Machine-learning estimates for real and hypothetical materials

compound	space group	system	functional	result
Ca₂MnTe₃(010) slab	Cmcm	-	an ML model of the study of adsorption in HSE06 (starting from r²SCAN+rVV10's structures)	energy of oxygen adsorption with the Heyd–Scuseria–Ernzerhof (HSE06) functional 0.87 eV
Pd₅Se₄(001) slab	P2₁/c	-	an ML model of the study of adsorption in HSE06+D4 (starting from r²SCAN+rVV10's structures)	HSE06-D4 adsorption energy of H₂O -0.41 eV
PdAg₃(110) slab	Cmmm	-	ML-RPBE	energy of adsorption of CH₃ (GGA-RPBE) 1.28 eV
LaAu3Zn9	C2/m	(001) surface	an ML model of the study of adsorption in HSE06+D4 (starting from r²SCAN's structures)	energy change on oxygen adsorption using the HSE06 hybrid functional with Grimme's D4 dispersion -0.48 eV
BaLa₄YMn₁₂Si₁₂(011̄) slab	P1̄	-	an ML model of the study of adsorption in HSE06+D4 (starting from r²SCAN's structures)	HSE06-D4 adsorption energy of CO -1.84 eV
Y₂V(001) slab	I4/mmm	-	an ML model of the study of adsorption in HSE06+D4 (starting from r²SCAN's structures)	energy change on fluorine adsorption using the HSE06 hybrid functional with Grimme's D4 dispersion -2.96 eV
Zr2Hf3N4	C2/m	(31-2) surface	ML-RPBE	energy of adsorption of CO (GGA-RPBE) -2.64 eV
LaNiCu(101) slab	Pnma	-	ML-RPBE	E_ads(N) from RPBE -0.82 eV
NiPtAu(111) slab	F4̄3m	-	ML-RPBE	E_ads(H) from RPBE -0.22 eV
BS(110) slab	P4̄n2	-	ML-RPBE	E_ads(O) from RPBE 0.51 eV
Fe₅Au₂Sc₆(001) slab	P4/mmm	-	ML-RPBE	E_ads(H) from RPBE -0.37 eV
MnNbCo₆B₄(403̄) slab	C2/m	-	ML-BEEF-vdW, on RPBE's structures	BEEF-vdW-computed energy of adsorption for OH -1.18 eV
MgZr₃(100) slab	Pm3̄m	-	ML-r2SCAN meta-GGA	CO adsorption energy (r2SCAN) -3.79 eV
Lu₃HfN₄(110) slab	Pm3̄m	-	an ML model of the study of adsorption in HSE06 (starting from r²SCAN's structures)	HSE06 adsorption energy of OH -1.82 eV
LaY₂Al(112) slab	P4/mmm	-	ML-RPBE	E_ads(O) from RPBE -3.19 eV
NiPdO3	P21/c	(001) surface	an ML model of the study of adsorption in HSE06 (starting from r²SCAN's structures)	HSE06 adsorption energy of H₂O -1.20 eV
Ag2NiCr2S6	C2/m	(110) surface	ML-r2SCAN meta-GGA	Ead of H using r²SCAN -0.25 eV
Sc2V2Sb3MoPd2	P-4m2	(001) surface	an ML model of the study of adsorption in HSE06 (starting from r²SCAN's structures)	energy of sulfur adsorption with the Heyd–Scuseria–Ernzerhof (HSE06) functional -1.34 eV
Hf₂PbC MAX phase(112̄0) slab	-	-	an ML model of the study of adsorption in HSE06 (starting from r²SCAN's structures)	energy of oxygen adsorption with the Heyd–Scuseria–Ernzerhof (HSE06) functional -2.28 eV
RuNi(110) slab	Pm3̄m	-	ML-r2SCAN meta-GGA	H₂O adsorption energy (r2SCAN) -0.51 eV
Pd₅SnBi(001) slab	I4/mmm	-	ML-RPBE	energy of adsorption of OH (GGA-RPBE) 0.78 eV
HfHgB(0001) slab	P3̄m1	-	ML-RPBE	E_ads(H) from RPBE 0.54 eV
ScGaSi(110) slab	I4mm	-	ML-RPBE	E_ads(N) from RPBE -0.56 eV
Ru₆HfAl(001) slab	P4/mmm	-	an ML model of the study of adsorption in HSE06+D4 (starting from r²SCAN's structures)	energy change on hydrogen adsorption using the HSE06 hybrid functional with Grimme's D4 dispersion -0.84 eV
GaAlAs₂(112̄0) slab	R3m	-	an ML model of the study of adsorption in HSE06 (starting from r²SCAN's structures)	energy of carbon adsorption with the Heyd–Scuseria–Ernzerhof (HSE06) functional 4.23 eV
Rh₂MnSc(110) slab	Fm3̄m	-	ML-r2SCAN meta-GGA	Ead of Cl using r²SCAN -2.25 eV
HfTi4O4	I4/m	(001) surface	an ML model of the study of adsorption in HSE06 (starting from r²SCAN's structures)	HSE06 adsorption energy of NH₃ -0.90 eV
Ti₂FeCoSi(001) slab	P4/nmm	-	an ML model of the study of adsorption in HSE06 (starting from r²SCAN's structures)	HSE06 adsorption energy of CO -2.69 eV
Ir₃Au₂In₈(100) slab	Cmmm	-	ML-RPBE	E_ads(O) from RPBE 0.88 eV
CuNi₂Te₄(100) slab	Fd3̄m	-	ML-RPBE	E_ads(H) from RPBE 0.29 eV
TaAlB(112̄1) slab	P6̄2m	-	ML-r2SCAN meta-GGA	Ead of F using r²SCAN -2.12 eV
HgBi₂Te₄(0001) slab	R3̄m	-	ML-r2SCAN meta-GGA	H₂O adsorption energy (r2SCAN) -0.17 eV